Estimates, from a fitted model

# ML-estimated shear modulus [gigapascals]; ML-estimated ΔH_f [eV per atom]; ML-estimated Debye temperature [K]; ML-estimated linear coefficient of thermal expansion [10⁻⁶/K]; ML-estimated atomic volume [Å³]
Ti₂N₂O = 90, -2.05, 628, 7.2, 11.14
Ti₀.₉₉Ni₀.₀₁C = 192, -0.96, 934, 8.2, 10.56
Mn₂N₆ = 26.7, 0.33, 378, 24.4, 12.76
Cu₃Al₂Si₃O₁₂ = 88, -2.55, 686, 5.7, 9.64
O₇Y₂Zr₂ = 92, -3.84, 582, 9.1, 13.08
Rh0.06Y0.94OF = 64, -4.08, 471, 12.2, 13.28
Al₂CaGd₂O₇ = 109, -3.64, 587, 9.5, 11.07
TaNbP = 119, -0.85, 388, 7.5, 15.52
Zr₂.₄₉Ni₂Sn₀.₅₁ [P4₂/mnm, no. 136] = 53, -0.59, 314, 10.1, 17.49
Cu₂Al₂Ba [I4/mmm, no. 139] = 28.8, -0.24, 276, 15.9, 21.3
Ca₅YSn₂As₃P₂ = 32.9, -1.15, 295, 14.0, 25.3